ML-r²SCAN+rVV10 predicts that Tl5In4Br9 [Pmm2] has a bulk modulus of 19.4 GPa.
ML-DFT (r2SCAN) gives amorphous La45Si38Ti17 oxide (remark: a learned potential made the glass) a formation energy of -3.37 eV/atom.
ML-r²SCAN+U predicts that the (210) surface plane of GaO$_6$SbTi [#102] has a surface energy of 1.38 J/m².
ML-r²SCAN+U and HSE06 gives CuO$_8$P$_2$Tc$_2$ [#2] a static dielectric constant of 7.4.
ML-HSE06 + SOC gives the Cd$_{0.3125}$Mg$_{0.6875}$S$_{0.5625}$Te$_{0.4375}$–Zn$_{0.4375}$Cd$_{0.1875}$Mg$_{0.375}$Se$_{0.5625}$Te$_{0.4375}$ heterointerface, strained to CdSe (001) (remark: this method failed a lab check) a hole barrier from the first layer into the second of -0.20 eV.
ML-DFT (r2SCAN) gives the (2$\bar{1}$$\bar{1}$2) surface plane of GeMgO$_6$W [#149] an ionization potential of 7.84 eV.
ML-DFT (r2SCAN) predicts that Ge$_4$Ni [#164] has a formation energy of 0.02 eV per atom.
ML-DFT (r2SCAN) predicts that the (10$\bar{1}$2) surface plane of AlInO$_3$ [#182] has an ionization potential of 6.51 eV.
ML-r²SCAN+rVV10 gives Y$_6$MoO$_{12}$(10$\bar{1}$1) (R$\bar{3}$) covered by oP$_{10}$-CrB$_4$(100) (remark: this method failed a lab check) a work of separation of 2.63 J/m².
ML-DFT (r2SCAN) gives the (131) surface plane of B$_3$N$_6$Na$_2$Sr$_2$Y [#69] an ionization potential of 3.15 eV.
ML-DFT (r2SCAN) gives La$_2$NiRh$_4$Sb$_3$ [#115] a predicted band gap of 0.00 eV.
ML-DFT (r2SCAN) gives Hf in Cu at 750 K a free energy of segregation to grain boundaries of -0.83 eV.
an ML model of the study of adsorption in HSE06 (starting from r²SCAN+rVV10's structures) predicts that the (101) surface plane of As$_4$Ca$_3$In$_2$ [#15] has an adsorption energy of S by HSE06 of -0.63 eV.
ML-DFT (r2SCAN) gives Ba$_{14}$Ca$_4$Fe$_{18}$Mn$_3$Ta$_{15}$ [#174] a formation energy of 0.20 eV per atom.
ML-r²SCAN+rVV10 predicts that amorphous Al64W36 oxynitride with 5% N (remark: a learned potential made the glass) has a density of 4.76 g/cm³.
ML-HSE06 + SOC gives the Ge$_{0.25}$Si$_{0.75}$–Al$_{0.375}$Ga$_{0.625}$As$_{0.25}$P$_{0.75}$ heterointerface, strained to Si (110) (remark: this method failed a lab check) a hole barrier from the first layer into the second of 0.45 eV.